# Values estimated by a neural network

[ML-DFT (r2SCAN)] MgPd4Sn [F-43m], neutral Sn vacancy, Sn-rich: formation energy before relaxation = 2.3 eV
[ML-DFT (r2SCAN)] YMg2 [P6_3/mmc, hexagonal], V_Mg⁰ defect, Mg-rich limit: formation energy before relaxation = 1.5 eV
[ML-r²SCAN+rVV10] Sr2PbSe4 [P2_1/m, monoclinic], V_Sr⁰ defect, Sr-rich limit: formation energy before relaxation = 7 eV
[ML-DFT (r2SCAN)] Sc2In7Ga7N16 [Cm, monoclinic], V_In⁰ defect, In-rich limit: formation energy before relaxation = 7 eV
[ML-DFT (r2SCAN)] LiSb(SO4)2 [P-1, triclinic], V_O⁰ defect, O-rich limit: formation energy before relaxation = 2.9 eV
[ML-DFT (r2SCAN)] Y6Rh7Ga16 [Fm-3m, cubic], V_Y⁰ defect, Y-rich limit: formation energy before relaxation = 3.2 eV
[ML-DFT (r2SCAN)] MgNb3N4 [Cmmm], neutral Mg vacancy, Mg-rich: formation energy before relaxation = 2.6 eV
[ML-DFT (r2SCAN)] Ba2ScAlO5 [Cm], neutral Ba vacancy, Ba-rich: formation energy before relaxation = 10 eV
[ML-DFT (r2SCAN)] UCrNi4 [Pbam, orthorhombic], V_U⁰ defect, U-rich limit: formation energy before relaxation = 3.7 eV
[ML-DFT (r2SCAN)] Na4Ag2BiP [Amm2, orthorhombic], V_Na⁰ defect, Na-rich limit: formation energy before relaxation = 1.8 eV
[ML-DFT (r2SCAN)] PuRuSi [P-62m], neutral Ru vacancy, Ru-rich: formation energy before relaxation = 2.3 eV
[ML-DFT (r2SCAN)] LaRh4Bi [F-43m], neutral Bi vacancy, Bi-rich: formation energy before relaxation = 2.6 eV
[ML-DFT (r2SCAN)] KGd3O4Br2 [P4/mmm, tetragonal], V_O⁰ defect, O-rich limit: formation energy before relaxation = 7 eV
[ML-DFT (r2SCAN)] neodymium gallate (NdGaO3) [C2/m, monoclinic], V_Ga⁰ defect, Ga-rich limit: formation energy before relaxation = 10 eV
[ML-DFT (r2SCAN)] Na4Ag6Mo10O35 [P-1, triclinic], V_O⁰ defect, O-rich limit: formation energy before relaxation = 4.3 eV
[ML-DFT (r2SCAN)] La4ZnTe3 [Cmmm, orthorhombic], V_Zn⁰ defect, Zn-rich limit: formation energy before relaxation = 1.0 eV
[ML-DFT (r2SCAN)] Sr2AuZn4Ga3 [P-4m2], neutral Zn vacancy, Zn-rich: formation energy before relaxation = 0.9 eV
[ML-DFT (r2SCAN)] PtB6 [Pm-3m], neutral Pt vacancy, Pt-rich: formation energy before relaxation = 3.1 eV
[ML-DFT (r2SCAN)] CeTiN2 [P4/mmm], neutral N vacancy, N-rich: formation energy before relaxation = 3.7 eV
[ML-DFT (r2SCAN)] Zr8Si21Ge3W4 [P4/mmm, tetragonal], V_Si⁰ defect, Si-rich limit: formation energy before relaxation = 1.0 eV
[ML-r²SCAN+rVV10] germanium diselenide (GeSe2) [R3m, rhombohedral], V_Ge⁰ defect, Ge-rich limit: formation energy before relaxation = 2.4 eV
[ML-DFT (r2SCAN)] ZrFe4Ge2 [P4_2/mnm, tetragonal], V_Fe⁰ defect, Fe-rich limit: formation energy before relaxation = 1.3 eV
[ML-DFT (r2SCAN)] UOCl2 [Pbam, orthorhombic], V_U⁰ defect, U-rich limit: formation energy before relaxation = 12 eV
[ML-DFT (r2SCAN)] Ba2Ta5O9 [P4/mmm, tetragonal], V_Ba⁰ defect, Ba-rich limit: formation energy before relaxation = 4.2 eV
[ML-DFT (r2SCAN)] Cl2AlC [P6_3/mmc, hexagonal], V_Al⁰ defect, Al-rich limit: formation energy before relaxation = 7 eV
[ML-DFT (r2SCAN)] Ba4ZrGe3Se12 [R-3m, rhombohedral], V_Se⁰ defect, Se-rich limit: formation energy before relaxation = 1.6 eV
[ML-DFT (r2SCAN)] AsTaO4 [Pnna, orthorhombic], V_As⁰ defect, As-rich limit: formation energy before relaxation = 9 eV
[ML-DFT (r2SCAN)] BaGeO3 [P-1], neutral O vacancy, O-rich: formation energy before relaxation = 4.2 eV
[ML-DFT (r2SCAN)] cobalt dioxide (CoO2) [I4_1/a, tetragonal], V_O⁰ defect, O-rich limit: formation energy before relaxation = 2.7 eV
[ML-DFT (r2SCAN)] ScZn3P3 [P6_3/mmc, hexagonal], V_P⁰ defect, P-rich limit: formation energy before relaxation = 2.9 eV
[ML-DFT (r2SCAN)] CsCaP [P4/nmm, tetragonal], V_Ca⁰ defect, Ca-rich limit: formation energy before relaxation = 5.0 eV
[ML-r²SCAN+rVV10] Mg3MnSi6Se7S3 [P3m1, trigonal], V_Se⁰ defect, Se-rich limit: formation energy before relaxation = 3.7 eV